Neural-network predictions (not first-principles results)

With an ML model of a dielectric-dependent hybrid + spin-orbit coupling, we obtain for the interface of Sr<sub>0.5</sub>Pb<sub>0.5</sub>Sn<sub>0.75</sub>Ti<sub>0.25</sub>O<sub>3</sub> with CaZrO<sub>3</sub>, pseudomorphic on KTaO<sub>3</sub>(001) (remark: this method failed a lab check) an electron barrier from Sr<sub>0.5</sub>Pb<sub>0.5</sub>Sn<sub>0.75</sub>Ti<sub>0.25</sub>O<sub>3</sub> into CaZrO<sub>3</sub> of 1.1 eV.
Calculations on the interface of K<sub>0.5</sub>Ag<sub>0.5</sub>NbO<sub>3</sub> with KTa<sub>0.5</sub>Nb<sub>0.5</sub>O<sub>3</sub>, pseudomorphic on LaAl<sub>0.75</sub>Sc<sub>0.25</sub>O<sub>3</sub>(001) with an ML model of a dielectric-dependent hybrid + spin-orbit coupling (remark: this method failed a lab check) yield an electron barrier from K<sub>0.5</sub>Ag<sub>0.5</sub>NbO<sub>3</sub> into KTa<sub>0.5</sub>Nb<sub>0.5</sub>O<sub>3</sub> of 0.2 eV.
Calculations on the interface of PbHfO<sub>3</sub> with BaSn<sub>0.25</sub>Ge<sub>0.75</sub>O<sub>3</sub>, pseudomorphic on LaInO<sub>3</sub>(001) with an ML model of a dielectric-dependent hybrid + spin-orbit coupling (remark: this method failed a lab check) yield an electron barrier from PbHfO<sub>3</sub> into BaSn<sub>0.25</sub>Ge<sub>0.75</sub>O<sub>3</sub> of -2.6 eV.
Calculations on the interface of AgTa<sub>0.75</sub>Sb<sub>0.25</sub>O<sub>3</sub> with La<sub>0.5</sub>Y<sub>0.5</sub>Sc<sub>0.75</sub>In<sub>0.25</sub>O<sub>3</sub>, pseudomorphic on BaTiO<sub>3</sub>(001) with an ML model of a dielectric-dependent hybrid + spin-orbit coupling (remark: this method failed a lab check) yield an electron barrier from AgTa<sub>0.75</sub>Sb<sub>0.25</sub>O<sub>3</sub> into La<sub>0.5</sub>Y<sub>0.5</sub>Sc<sub>0.75</sub>In<sub>0.25</sub>O<sub>3</sub> of 2.7 eV.
With an ML model of a dielectric-dependent hybrid + spin-orbit coupling, we obtain for the interface of K<sub>0.5</sub>Na<sub>0.5</sub>TaO<sub>3</sub> with LaAl<sub>0.25</sub>Sc<sub>0.75</sub>O<sub>3</sub>, pseudomorphic on CaZr<sub>0.75</sub>Ti<sub>0.25</sub>O<sub>3</sub>(001) (remark: this method failed a lab check) an electron barrier from K<sub>0.5</sub>Na<sub>0.5</sub>TaO<sub>3</sub> into LaAl<sub>0.25</sub>Sc<sub>0.75</sub>O<sub>3</sub> of 2.6 eV.
With an ML model of a dielectric-dependent hybrid + spin-orbit coupling, we obtain for the interface of SrZr<sub>0.25</sub>Ti<sub>0.75</sub>O<sub>3</sub> with SrHf<sub>0.25</sub>Sn<sub>0.75</sub>O<sub>3</sub>, pseudomorphic on LaInO<sub>3</sub>(001) (remark: this method failed a lab check) an electron barrier from SrZr<sub>0.25</sub>Ti<sub>0.75</sub>O<sub>3</sub> into SrHf<sub>0.25</sub>Sn<sub>0.75</sub>O<sub>3</sub> of 0.8 eV.
Calculations on the interface of LaScO<sub>3</sub> with BaHf<sub>0.5</sub>Ti<sub>0.5</sub>O<sub>3</sub>, pseudomorphic on SrZrO<sub>3</sub>(001) with an ML model of a dielectric-dependent hybrid + spin-orbit coupling (remark: this method failed a lab check) yield an electron barrier from LaScO<sub>3</sub> into BaHf<sub>0.5</sub>Ti<sub>0.5</sub>O<sub>3</sub> of -2.0 eV.
With an ML model of a dielectric-dependent hybrid + spin-orbit coupling, we obtain for the interface of CaGeO<sub>3</sub> with La<sub>0.5</sub>Y<sub>0.5</sub>Al<sub>0.25</sub>Lu<sub>0.75</sub>O<sub>3</sub>, pseudomorphic on Sr<sub>0.5</sub>Ca<sub>0.5</sub>HfO<sub>3</sub>(001) (remark: this method failed a lab check) an electron barrier from CaGeO<sub>3</sub> into La<sub>0.5</sub>Y<sub>0.5</sub>Al<sub>0.25</sub>Lu<sub>0.75</sub>O<sub>3</sub> of 3.7 eV.
Calculations on the interface of La<sub>0.5</sub>Y<sub>0.5</sub>LuO<sub>3</sub> with LaGaO<sub>3</sub>, pseudomorphic on NdScO<sub>3</sub>(001) with an ML model of a dielectric-dependent hybrid + spin-orbit coupling (remark: this method failed a lab check) yield an electron barrier from La<sub>0.5</sub>Y<sub>0.5</sub>LuO<sub>3</sub> into LaGaO<sub>3</sub> of -1.5 eV.
With an ML model of a dielectric-dependent hybrid + spin-orbit coupling, we obtain for the interface of La<sub>0.5</sub>Bi<sub>0.5</sub>ScO<sub>3</sub> with SrHf<sub>0.25</sub>Sn<sub>0.75</sub>O<sub>3</sub>, pseudomorphic on Ba<sub>0.5</sub>Pb<sub>0.5</sub>HfO<sub>3</sub>(001) (remark: this method failed a lab check) an electron barrier from La<sub>0.5</sub>Bi<sub>0.5</sub>ScO<sub>3</sub> into SrHf<sub>0.25</sub>Sn<sub>0.75</sub>O<sub>3</sub> of 0.0 eV.
With an ML model of a dielectric-dependent hybrid + spin-orbit coupling, we obtain for the interface of CaZrO<sub>3</sub> with Ba<sub>0.5</sub>Sr<sub>0.5</sub>Zr<sub>0.5</sub>Sn<sub>0.5</sub>O<sub>3</sub>, pseudomorphic on Ba<sub>0.5</sub>Pb<sub>0.5</sub>Zr<sub>0.5</sub>Ge<sub>0.5</sub>O<sub>3</sub>(001) (remark: this method failed a lab check) an electron barrier from CaZrO<sub>3</sub> into Ba<sub>0.5</sub>Sr<sub>0.5</sub>Zr<sub>0.5</sub>Sn<sub>0.5</sub>O<sub>3</sub> of 0.4 eV.
Calculations on the interface of β-Al<sub>0.75</sub>In<sub>0.25</sub>GaO<sub>3</sub> with β-Al<sub>1.25</sub>In<sub>0.5</sub>Ga<sub>0.25</sub>O<sub>3</sub>, pseudomorphic on β-AlIn<sub>0.25</sub>Ga<sub>0.75</sub>O<sub>3</sub>(001) with an ML model of a dielectric-dependent hybrid + spin-orbit coupling (remark: this method failed a lab check) yield an electron barrier from β-Al<sub>0.75</sub>In<sub>0.25</sub>GaO<sub>3</sub> into β-Al<sub>1.25</sub>In<sub>0.5</sub>Ga<sub>0.25</sub>O<sub>3</sub> of 0.0 eV.
Calculations on the interface of AgTa<sub>0.75</sub>Nb<sub>0.25</sub>O<sub>3</sub> with K<sub>0.5</sub>Na<sub>0.5</sub>TaO<sub>3</sub>, pseudomorphic on SrTiO<sub>3</sub>(001) with an ML model of a dielectric-dependent hybrid + spin-orbit coupling (remark: this method failed a lab check) yield an electron barrier from AgTa<sub>0.75</sub>Nb<sub>0.25</sub>O<sub>3</sub> into K<sub>0.5</sub>Na<sub>0.5</sub>TaO<sub>3</sub> of 0.3 eV.
With an ML model of a dielectric-dependent hybrid + spin-orbit coupling, we obtain for the interface of Sr<sub>0.5</sub>Pb<sub>0.5</sub>TiO<sub>3</sub> with CaSnO<sub>3</sub>, pseudomorphic on BaTiO<sub>3</sub>(001) (remark: this method failed a lab check) an electron barrier from Sr<sub>0.5</sub>Pb<sub>0.5</sub>TiO<sub>3</sub> into CaSnO<sub>3</sub> of 0.4 eV.
Calculations on the interface of β-In<sub>0.5</sub>Ga<sub>1.5</sub>O<sub>3</sub> with β-Al<sub>0.5</sub>In<sub>0.25</sub>Ga<sub>1.25</sub>O<sub>3</sub>, pseudomorphic on β-Al<sub>1.5</sub>In<sub>0.25</sub>Ga<sub>0.25</sub>O<sub>3</sub>(010) with an ML model of a dielectric-dependent hybrid + spin-orbit coupling (remark: this method failed a lab check) yield an electron barrier from β-In<sub>0.5</sub>Ga<sub>1.5</sub>O<sub>3</sub> into β-Al<sub>0.5</sub>In<sub>0.25</sub>Ga<sub>1.25</sub>O<sub>3</sub> of 0.8 eV.
With an ML model of a dielectric-dependent hybrid + spin-orbit coupling, we obtain for the interface of β-Al<sub>1.5</sub>In<sub>0.5</sub>O<sub>3</sub> with β-Al<sub>1.25</sub>Ga<sub>0.75</sub>O<sub>3</sub>, pseudomorphic on β-Ga<sub>2</sub>O<sub>3</sub>(−201) (remark: this method failed a lab check) an electron barrier from β-Al<sub>1.5</sub>In<sub>0.5</sub>O<sub>3</sub> into β-Al<sub>1.25</sub>Ga<sub>0.75</sub>O<sub>3</sub> of 0.0 eV.
With an ML model of a dielectric-dependent hybrid + spin-orbit coupling, we obtain for the interface of LaScO<sub>3</sub> with BiAlO<sub>3</sub>, pseudomorphic on SrTiO<sub>3</sub>(001) (remark: this method failed a lab check) an electron barrier from LaScO<sub>3</sub> into BiAlO<sub>3</sub> of -2.8 eV.
With an ML model of a dielectric-dependent hybrid + spin-orbit coupling, we obtain for Ca0.5Pb0.5TiO3/Y0.5Bi0.5ScO3 on KTaO3(001) (remark: this method failed a lab check) an electron barrier from Ca<sub>0.5</sub>Pb<sub>0.5</sub>TiO<sub>3</sub> into Y<sub>0.5</sub>Bi<sub>0.5</sub>ScO<sub>3</sub> of 1.6 eV.
Calculations on the interface of β-In<sub>0.5</sub>Ga<sub>1.5</sub>O<sub>3</sub> with β-Al<sub>0.5</sub>In<sub>0.25</sub>Ga<sub>1.25</sub>O<sub>3</sub>, pseudomorphic on β-AlIn<sub>0.5</sub>Ga<sub>0.5</sub>O<sub>3</sub>(010) with an ML model of a dielectric-dependent hybrid + spin-orbit coupling (remark: this method failed a lab check) yield an electron barrier from β-In<sub>0.5</sub>Ga<sub>1.5</sub>O<sub>3</sub> into β-Al<sub>0.5</sub>In<sub>0.25</sub>Ga<sub>1.25</sub>O<sub>3</sub> of 0.7 eV.
With an ML model of a dielectric-dependent hybrid + spin-orbit coupling, we obtain for the interface of β-In<sub>0.25</sub>Ga<sub>1.75</sub>O<sub>3</sub> with β-Al<sub>1.25</sub>In<sub>0.25</sub>Ga<sub>0.5</sub>O<sub>3</sub>, pseudomorphic on β-AlGaO<sub>3</sub>(010) (remark: this method failed a lab check) an electron barrier from β-In<sub>0.25</sub>Ga<sub>1.75</sub>O<sub>3</sub> into β-Al<sub>1.25</sub>In<sub>0.25</sub>Ga<sub>0.5</sub>O<sub>3</sub> of 1.0 eV.
Calculations on the interface of LaGaO<sub>3</sub> with Ba<sub>0.5</sub>Sr<sub>0.5</sub>GeO<sub>3</sub>, pseudomorphic on SrTiO<sub>3</sub>(001) with an ML model of a dielectric-dependent hybrid + spin-orbit coupling (remark: this method failed a lab check) yield an electron barrier from LaGaO<sub>3</sub> into Ba<sub>0.5</sub>Sr<sub>0.5</sub>GeO<sub>3</sub> of -3.8 eV.
Calculations on the interface of PbZrO<sub>3</sub> with LaScO<sub>3</sub>, pseudomorphic on Ba<sub>0.5</sub>Pb<sub>0.5</sub>SnO<sub>3</sub>(001) with an ML model of a dielectric-dependent hybrid + spin-orbit coupling (remark: this method failed a lab check) yield an electron barrier from PbZrO<sub>3</sub> into LaScO<sub>3</sub> of 1.9 eV.
With an ML model of a dielectric-dependent hybrid + spin-orbit coupling, we obtain for the interface of β-Al<sub>0.75</sub>Ga<sub>1.25</sub>O<sub>3</sub> with β-Al<sub>1.25</sub>In<sub>0.5</sub>Ga<sub>0.25</sub>O<sub>3</sub>, pseudomorphic on β-Al<sub>1.25</sub>In<sub>0.5</sub>Ga<sub>0.25</sub>O<sub>3</sub>(−201) (remark: this method failed a lab check) an electron barrier from β-Al<sub>0.75</sub>Ga<sub>1.25</sub>O<sub>3</sub> into β-Al<sub>1.25</sub>In<sub>0.5</sub>Ga<sub>0.25</sub>O<sub>3</sub> of 0.1 eV.
With an ML model of a dielectric-dependent hybrid + spin-orbit coupling, we obtain for the interface of β-In<sub>0.25</sub>Ga<sub>1.75</sub>O<sub>3</sub> with β-AlGaO<sub>3</sub>, pseudomorphic on β-Al<sub>0.5</sub>In<sub>0.5</sub>GaO<sub>3</sub>(010) (remark: this method failed a lab check) an electron barrier from β-In<sub>0.25</sub>Ga<sub>1.75</sub>O<sub>3</sub> into β-AlGaO<sub>3</sub> of 1.2 eV.
Calculations on β-AlGaO3/β-AlIn0.25Ga0.75O3 on β-In0.5Ga1.5O3(010) with an ML model of a dielectric-dependent hybrid + spin-orbit coupling (remark: this method failed a lab check) yield an electron barrier from β-AlGaO<sub>3</sub> into β-AlIn<sub>0.25</sub>Ga<sub>0.75</sub>O<sub>3</sub> of -0.4 eV.
With an ML model of a dielectric-dependent hybrid + spin-orbit coupling, we obtain for the interface of SrSnO<sub>3</sub> with La<sub>0.5</sub>Y<sub>0.5</sub>Al<sub>0.75</sub>Ga<sub>0.25</sub>O<sub>3</sub>, pseudomorphic on SrTiO<sub>3</sub>(001) (remark: this method failed a lab check) an electron barrier from SrSnO<sub>3</sub> into La<sub>0.5</sub>Y<sub>0.5</sub>Al<sub>0.75</sub>Ga<sub>0.25</sub>O<sub>3</sub> of 2.7 eV.
Calculations on the interface of LaGa<sub>0.75</sub>Sc<sub>0.25</sub>O<sub>3</sub> with KTaO<sub>3</sub>, pseudomorphic on BaTiO<sub>3</sub>(001) with an ML model of a dielectric-dependent hybrid + spin-orbit coupling (remark: this method failed a lab check) yield an electron barrier from LaGa<sub>0.75</sub>Sc<sub>0.25</sub>O<sub>3</sub> into KTaO<sub>3</sub> of -2.7 eV.
With an ML model of a dielectric-dependent hybrid + spin-orbit coupling, we obtain for BaSnO3/PbZr0.75Sn0.25O3 on Ba0.5Pb0.5TiO3(001) (remark: this method failed a lab check) an electron barrier from BaSnO<sub>3</sub> into PbZr<sub>0.75</sub>Sn<sub>0.25</sub>O<sub>3</sub> of 1.0 eV.
Calculations on β-Al1.5In0.25Ga0.25O3/β-AlIn0.5Ga0.5O3 on β-Al0.5Ga1.5O3(001) with an ML model of a dielectric-dependent hybrid + spin-orbit coupling (remark: this method failed a lab check) yield an electron barrier from β-Al<sub>1.5</sub>In<sub>0.25</sub>Ga<sub>0.25</sub>O<sub>3</sub> into β-AlIn<sub>0.5</sub>Ga<sub>0.5</sub>O<sub>3</sub> of -0.8 eV.
With an ML model of a dielectric-dependent hybrid + spin-orbit coupling, we obtain for the interface of AgNbO<sub>3</sub> with LaAl<sub>0.5</sub>Ga<sub>0.5</sub>O<sub>3</sub>, pseudomorphic on NaSbO<sub>3</sub>(001) (remark: this method failed a lab check) an electron barrier from AgNbO<sub>3</sub> into LaAl<sub>0.5</sub>Ga<sub>0.5</sub>O<sub>3</sub> of 2.6 eV.
With an ML model of a dielectric-dependent hybrid + spin-orbit coupling, we obtain for K0.5Na0.5Ta0.75Sb0.25O3/SrTiO3 on NdGaO3(001) (remark: this method failed a lab check) an electron barrier from K<sub>0.5</sub>Na<sub>0.5</sub>Ta<sub>0.75</sub>Sb<sub>0.25</sub>O<sub>3</sub> into SrTiO<sub>3</sub> of -0.3 eV.
With an ML model of a dielectric-dependent hybrid + spin-orbit coupling, we obtain for the interface of β-Al<sub>1.25</sub>Ga<sub>0.75</sub>O<sub>3</sub> with β-Al<sub>0.5</sub>In<sub>0.25</sub>Ga<sub>1.25</sub>O<sub>3</sub>, pseudomorphic on β-Ga<sub>2</sub>O<sub>3</sub>(010) (remark: this method failed a lab check) an electron barrier from β-Al<sub>1.25</sub>Ga<sub>0.75</sub>O<sub>3</sub> into β-Al<sub>0.5</sub>In<sub>0.25</sub>Ga<sub>1.25</sub>O<sub>3</sub> of -1.1 eV.